Estimates, from a fitted model

At room temperature the ML-estimated lattice thermal conductivity of GeBi4S7 is approximately 0.97 W/(m K).
At room temperature the ML-estimated c-axis lattice constant of Nd₂SSe₂ (P-3m1, trigonal) is approximately 8.3 Å.
At room temperature the ML-estimated formation enthalpy of BaB₃H₁₁ is approximately -0.34 eV/atom.
At room temperature the ML-estimated formation enthalpy of FeCu₃ is approximately 0.11 eV/atom.